ML-r2SCAN+rVV10 shifted to the HSE06 gap predicts that W2LiCs2NSe6 (No. 113) has a refractive index at long wavelengths of 2.35.
ML-r2SCAN shifted to the HSE06 gap gives HgAg2SiS4 (No. 121) a refractive index at long wavelengths of 2.54.
ML-r2SCAN shifted to the HSE06 gap gives ZnSrN14 (No. 8) a refractive index at long wavelengths of 1.80.
ML-r2SCAN+rVV10 shifted to the HSE06 gap gives Bi5O7F (No. 2) a refractive index at long wavelengths of 2.24.